Estimated by a model fitted to DFT

{"compound": "wurtzite GaN", "space_group": "P63mc", "system": "I substituting for N paired with substitutional O on the N sublattice", "method": "ML-predicted HSE06", "remark": "shallow levels aren't counted", "charge transition level (+3/+1) below the conduction band minimum [eV]": 0.76}